Properties predicted by machine learning for real and hypothetical materials.

formula  symmetry  case  theory  remark  result
Ca$_{4}$SnAs$_{4}$  P$\bar{4}$3n  for T = 300 K  ML-r2SCAN  -  ω at 50% κ$_{ph}$ accumulation 36.1 cm⁻¹
Ti5Ni3S2N3O20  P312  -  ML-r2SCAN and HSE06  -  (k_t²)_max 1.12 %
Al$_{3}$VO$_{6}$  P2/c  -  ML-r2SCAN+U  -  energy change from FM to the most stable non-FM ordering -5 meV per magnetic atom
Sc$_{4}$Al$_{4}$As$_{7}$N  Amm2  -  ML-r2SCAN+rVV10  -  volume 19.8 Å3/atom
Zr$_{5}$Nb$_{6}$V$_{5}$  P6$_{3}$/mmc  -  ML-r2SCAN  -  λ × ρ$_{0}$ 21.8 ×10⁻¹⁶ Ω m²
La2SnAs  Cmcm  -  ML-r2SCAN+rVV10  -  reflectivity for light of wavelength 650 nm 38.1 %
B6WO12  R-3  interstitial I  ML-r2SCAN, against HSE06's band edges  -  min(E$_{T}$ − E$_{V}$, E$_{C}$ − E$_{T}$) for the deepest defect level 1.98 eV
monoclinic Cs2Sc2UTe3Se3  C2/m, #12  -  ML-r2SCAN+rVV10 shifted to the HSE06 gap  -  real part of the complex refractive index at 589 nm 2.68
NaB(OH)$_{4}$  P2$_{1}$2$_{1}$2$_{1}$  -  ML-r2SCAN  -  E$_{b}$ (electron polaron) 202 meV
Sr14Hf9B4O38  P-4  N on O's site, in the growth that favours it most  ML-r2SCAN with HSE06 band edges  further charges may be stable  formation energy at the VBM for charge state 0 2.35 eV
ZnGeF$_{6}$  R$\bar{3}$  -  ML-HSE06  -  electronic dipole polarizability 6.11 Å³ per formula unit
Ba$_{2}$BiNiBr$_{6}$  P$\bar{6}$  -  ML-r2SCAN+U  -  longitudinal acoustic velocity 2.82 km/s